# Neural-network predictions for real and hypothetical materials (not first-principles results)

We ran ML-r2SCAN+rVV10 on La(001) on MoO2(100) (tugarinovite structure) (remark: this method failed a lab check) and found that its work of separation is 2.8 J/m².

We ran ML-r2SCAN+rVV10 on the AgMg (110)/CdF<sub>2</sub> (110) (fluorite type) interface (remark: this method failed a lab check) and found that its work of separation is 1.6 J/m².

We ran ML-r2SCAN+rVV10 on Ir(001) on Ta-ended Ta2AlC(0001) (211 MAX structure) (remark: this method failed a lab check) and found that its work of separation is 6.6 J/m².

When the Ca (001)/VB (111) (CrB type) interface is calculated with ML-r2SCAN+rVV10 (remark: this method failed a lab check), the work of separation is 2.1 J/m².

We ran ML-r2SCAN+rVV10 on the Rh (111)/S-terminated Ti<sub>2</sub>SC (0001) (211 MAX type) interface (remark: this method failed a lab check) and found that its work of separation is 2.4 J/m².

We ran ML-r2SCAN+rVV10 on the CuPd (110)/Ni<sub>2</sub>Si (101) (Co2Si type) interface (remark: this method failed a lab check) and found that its work of separation is 3.7 J/m².

When Cu(001) on TiSi(210) (FeB structure) is calculated with ML-r2SCAN+rVV10 (remark: this method failed a lab check), the work of separation is 3.0 J/m².

We ran ML-r2SCAN+rVV10 on the Os (0001)/CoSi<sub>2</sub> (111) (fluorite type) interface (remark: this method failed a lab check) and found that its work of separation is 4.3 J/m².

We ran ML-r2SCAN+rVV10 on the Cd (0001)/SrF<sub>2</sub> (111) (fluorite type) interface (remark: this method failed a lab check) and found that its work of separation is 0.4 J/m².

When the Sb (0001)/Zr-terminated Zr<sub>2</sub>SnC (0001) (211 MAX type) interface is calculated with ML-r2SCAN+rVV10 (remark: this method failed a lab check), the work of separation is 2.1 J/m².

We ran ML-r2SCAN+rVV10 on the TiN (001)/PbWO<sub>4</sub> (001) (scheelite type) interface (remark: this method failed a lab check) and found that its work of separation is 0.9 J/m².

When the Sr (001)/ThO<sub>2</sub> (111) (fluorite type) interface is calculated with ML-r2SCAN+rVV10 (remark: this method failed a lab check), the work of separation is 0.6 J/m².